# Values estimated by a neural network for known or invented materials (not calculations)

Calculations on amorphous Ti90Hf10 oxide with ML-r2SCAN with HSE06's shift (remark: a learned potential made the glass; this method failed a lab check) yield an estimated Tauc gap of 4.02 eV.